Estimates, from a fitted model

For each compound: ML-estimated bandgap [electronvolts]; ML-estimated enthalpy of formation from the elements [eV/atom]; ML-estimated volume per atom [Å³]; ML-estimated shear modulus μ [GPa]
Y0.92Dy0.08VO4 = 3.73 -3.2 13.35 52
W3CdK4O12 = 4.41 -2.3 16.81 20
LiCuGa2Se4 = 2.14 -0.8 22.3 25
SnH8PbN2F10 = 5.39 -1.6 10.37 11
Cd2CsSBr3 = 3.33 -1.3 32.9 8
SrTeH8N4 = 2.71 -0.33 11.59 12
TlAg1.8Fe0.2Se2 = 0.83 -0.23 24.0 11
CaCd0.5Zn1.5As2 = 1.11 -0.72 21.7 37
Fm-3m Cs2TeBr1.41Cl4.59 = 2.59 -1.4 32.9 6.8
Ti3Be2Br16 = 2.28 -1.3 31.3 5.4
Y1.87In0.13S3 = 2.73 -2.3 23.1 32
Eu0.9Sr0.1O0.96 = 1.22 -3.1 17.35 55
P31c TiZnTe3 = 0.24 -0.69 27.3 17
Bi0.04Sb0.96AsSe3 = 1.25 -0.19 26.0 15
SrGeOSe1.92Mo0.08 = 2.28 -1.6 24.3 18
MoZnSeS2 = 1.46 -0.8 19.60 33